Estimates, from a fitted model

Table. ML-estimated lattice parameter [nm].
Th3P4-type Nd3Se4, 0.880
Gd3NiScS7 (P63, hexagonal), 0.921
Sr3Sc2Co2As2O5 (I4/mmm), 0.3975
Li2Mn3CdO8 (Fd-3m, cubic), 0.867
GdNi2Pb2 (I4/mmm, tetragonal), 0.4527
YGa1.6Sn0.4 (P6/mmm, hexagonal), 0.5739
Ba0.5La0.5Ge6 (Pm-3m, cubic), 0.827
In3Ag10 (P63/m, hexagonal), 0.5638